Output of a DFT surrogate for materials that may not exist (not calculations):

[ML-HSE06] ScPO₃ in Pnma, No. 62: shear modulus = 68 GPa
[ML-r²SCAN] BeWO4 in P21/c: hole effective mass mp* = 2.12 m_0
[ML-r2SCAN+rVV10] two-layer NaTi₂O₄(OH) (remark: this method failed a lab check): energy per unit area required to separate the layers = 0.502 J/m^2
[ML-r2SCAN+rVV10 with HSE06 band edges] cubic GeTe(110)/CuGaS₂(101) heterojunction: band offset VBM(film) − VBM(substrate) = 0.97 eV
[ML-r²SCAN] CsU2Te6 in Amm2: shear modulus = 14.9 GPa
[ML-HSE06 with spin-orbit coupling where it matters, over all directions] GaAl₈N₉ in P3m1, No. 156: conduction-band effective mass = 0.33 m_0
[ML-r²SCAN] MgPdPt in Pnma, No. 62: ΔHf = -0.61 eV per atom
[ML-r2SCAN+rVV10 with HSE06 band edges] Zn₂SnO₄(001) [spinel (100)]/PbBi₂S₄(001) heterojunction, fit 3: band offset VBM(film) − VBM(substrate) = -1.20 eV
[ML-r²SCAN] LiMg₄CrF₁₂ (110) in P2₁2₁2, No. 18: ionization potential = 7.09 eV
[ML-r2SCAN+U] TaVNi₃S₄O₄ in Cmce, No. 64: conduction-band effective mass = 1.63 m_0
[ML-r²SCAN] ordered Al₀.₅Ga₁.₅CoSe₃S in P1̄, No. 2: mean linear CTE at 300 K = 8.3 10⁻⁶/K
[ML-PBEsol] B₂Ga₃ (100) in Fdd2, No. 43: work function = 4.42 eV